Estimates for ideal, clean interfaces

At the ML-predicted r²SCAN+rVV10 level, Fd-3m HfW2(110) on Fm-3m NdTe(100) shows a work of separation per unit area of 2.38 J/m^2.

According to ML-predicted r²SCAN+rVV10, LaPd₃(111) (Pm3̄m)/Ni₃Sn₄(100) (C2/m) has a work of separation per unit area of 2.7 J/m^2.

At the ML-predicted r²SCAN+rVV10 level, Pb₂OClF(010) (Cmme)/CuAlO₂(011̄2) (R3̄m) shows a work of separation per unit area of 0.62 J/m^2.

According to ML-predicted r²SCAN+rVV10, I4/mmm In(101) on P42/mnm NiF2(101) (remark: this method failed a lab check: work of separation) has a work of separation per unit area of 0.47 J/m^2.

According to ML-predicted r²SCAN+rVV10, Pm-3m CuAu3(100) on I4/mmm Pt2Si(101) has a work of separation per unit area of 2.72 J/m^2.

According to ML-predicted r²SCAN+rVV10, Mo₅Ge₃(100) (I4/mcm)/HfO₂(001) (Pbca) (remark: this method failed a lab check: work of separation) has a work of separation per unit area of 1.59 J/m^2.

At the ML-predicted r²SCAN+rVV10 level, GeSe(001) (Pnma)/Na₃OCl(110) (Pm3̄m) shows a work of separation per unit area of 0.72 J/m^2.

At the ML-predicted r²SCAN+rVV10 level, Pd₄S(001) (P4̄2₁c)/PdCoO₂(0001) (R3̄m) shows a work of separation per unit area of 3.66 J/m^2.

At the ML-predicted r²SCAN+rVV10 level, a Pb(001) coating on scheelite-structured PbWO₄(101) (remark: this method failed a lab check: a work of adhesion's change between two substrates) shows an interface separation energy of 0.4 J/m^2.

According to ML-predicted r²SCAN+rVV10, Co(101̄0) (P6₃/mmc)/Ti₃Al(101̄0) (P6₃/mmc) has a work of separation per unit area of 4.68 J/m^2.

At the ML-predicted r²SCAN+rVV10 level, P6/mmm YCu5(10-10) on Immm Nb3B4(001) shows a work of separation per unit area of 3.74 J/m^2.

At the ML-predicted r²SCAN+rVV10 level, LaMg₃(100) (Fm3̄m)/Pd₇Se₄(010) (P2₁2₁2) shows a work of separation per unit area of 3.25 J/m^2.